an ML model of the study of adsorption in HSE06 (starting from r2SCAN's structures) gives the (001) face of Ti3Nb4MoC8 [P-4m2, tetragonal] a H adsorption energy (HSE06) of 0.04 eV.

ML-r2SCAN+rVV10 gives MgGa2SnAs4 [I-42m, tetragonal] (at 300 K) an isotope-pure lattice thermal conductivity (LTC) of 16.9 W m⁻¹ K⁻¹.